# Predictions of a model fitted to DFT for real and hypothetical materials

With ML-r2SCAN+rVV10, we obtain for monoclinic K4(CO3)2·3H2O in C2/c, monoclinic an estimated V(∂E_g^dir/∂V) of -4.52 eV.
With ML-r2SCAN+U, we obtain for orthorhombic MnCl2·H2O in Pnma, orthorhombic an estimated V(∂E_g^dir/∂V) of 1.29 eV.
Calculations on monoclinic Cs3Hg2SnBi in P21/m, monoclinic with ML-DFT-r2SCAN yield an estimated V(∂E_g^dir/∂V) of -0.02 eV.